Estimates, from a fitted model

For each compound: ML-estimated θ_D [kelvin]; ML-estimated formation enthalpy [eV/atom]; ML-estimated average volume per atom [Å³]; ML-estimated hardness [GPa]
Y0.4Tb0.6Fe2Si2 | 445 -0.61 15.4 7.0
SrSb2Pt2 | 171 -0.81 23 3.31
Ho0.16Nb0.84C (Fm-3m) | 686 -0.71 11.7 23.7
Al0.32Ga0.68Ti3 | 447 -0.31 16.6 6.9
Ni4Sb6.79Sn5.21 | 252 -0.22 23 4.24
Na3FeP3NO9 | 451 -2.23 12.5 3.43
Pd2PtSb | 197 -0.45 16.0 2.91
WTi2Ge2 | 408 -0.55 15.6 9.8
Gd4Ir4S11 | 282 -1.34 18.7 4.80
YMg2Ni9 | 397 -0.25 13.4 5.7
ScH3 | 708 -0.52 7.7 6.8
LaAu2Sb2 | 189 -0.67 24 2.49
DyCuAu | 231 -0.57 19.1 2.60
SrIn0.75Ga0.25Ge | 230 -0.53 27 2.92
Ho2Fe3Ge5 | 319 -0.50 16.3 4.76
Yb0.7Ba0.3Pd3Ge | 214 -0.76 17.3 4.50